| Crystal | Symmetry | Case | Method | Result |
|---|---|---|---|---|
| NiRu2Ir9 | P4/mmm | - | ML-r2SCAN meta-GGA | energy of the lowest non-ferromagnetic order relative to the ferromagnetic state 3 meV per magnetic atom |
| MgIr4Ga3 | R-3m, No. 166 | - | ML-r2SCAN meta-GGA | solar absorptivity of the opaque material 46.6 % |
| nordenskiöldine (CaSn(BO3)2) | - | (11-20) surface | ML-r2SCAN meta-GGA | offset of occupied surface levels above the VB edge 0.81 eV |
| ZnNiRuO(PO4)2 | Pnma | - | ML-r2SCAN+U | splitting between the lowest CB and the next like-spin CB 0.00 eV |
| MnPt5 | C2/m, No. 12 | - | ML-r2SCAN meta-GGA | cohesive energy (E_coh) 5.58 eV/atom |
| YZr2TaC4 | P2/m, No. 10 | - | ML-r2SCAN meta-GGA | C66 168.8 GPa |
| Sc5ON4 | Immm, No. 71 | - | ML-r2SCAN meta-GGA | lowest-energy plasmon 2.2 eV |
| Ba2NaCa5Bi5 | P-3m1, No. 164 | at 300 K | ML-r2SCAN+rVV10 | anharmonic phonon linewidth as a percentage of phonon frequency (weighted by heat capacity) 1.84 |
| CrIr4Ga3 | P4/mmm | - | ML-r2SCAN meta-GGA | unscreened intraband plasma energy 2.98 eV |
| HfTiIn2B8 | Cm, No. 8 | - | ML-r2SCAN meta-GGA | ε2^inter(1.5 eV) 22.9 |
| Ca9Zr4ZnPd2 | Imm2, No. 44 | - | ML-r2SCAN meta-GGA | min. plasma freq. 1.28 eV |
| Ti5Si3 (pentatitanium trisilicide) | I4/mcm, No. 140 | - | ML-r2SCAN meta-GGA | Ranganathan–Ostoja-Starzewski anisotropy index 0.275 |
| RbSmO2 | P63/mmc, No. 194 | - | ML-r2SCAN meta-GGA | Ranganathan–Ostoja-Starzewski anisotropy index 0.48 |
| LaCuTe2(10-11) surface | P63/mmc, No. 194 | from the bulk band edges | ML-r2SCAN meta-GGA | conduction band minimum below the vacuum level 3.78 eV |
| BaCdSn | I4/mmm | - | ML-r2SCAN+rVV10 | D_calc 6.10 g cm⁻³ |
| SrWC12N10 | P63/m, No. 176 | - | ML-r2SCAN+rVV10 | largest gap in the phonon spectrum 1173 cm⁻¹ |
| La2Au3ZnGa4 | P-4m2 | - | ML-r2SCAN meta-GGA | vt 1.96 km/s |
| BeSnSb2 | I-42d | - | ML-r2SCAN meta-GGA | maximum longitudinal piezoelectric voltage coefficient g33* 7 mV m/N |
| Ca2TiZn6 | P6/mmm, No. 191 | - | ML-r2SCAN meta-GGA | longitudinal sound velocity vL 4.56 km/s |
| Y6GaAs2Se3 | C2/m, No. 12 | - | ML-r2SCAN meta-GGA | C12 28 GPa |
| Be15VSe16 | R3m | - | ML-r2SCAN meta-GGA | cohesive energy (E_coh) 4.07 eV/atom |
| orthorhombic LaScO3(001)/cubic CuI(100) junction | - | - | ML-r2SCAN+rVV10 | dipole-induced potential shift at the interface -1.24 eV |
| Cs2SrNb6Cl18 | R-3, No. 148 | - | ML-r2SCAN shifted to the HSE06 gap | refractive index at 589 nm (E ⊥ c) 2.18 |
| CrTi2O6 | F-43m, No. 216 | - | ML-r2SCAN+U | C12 132 GPa |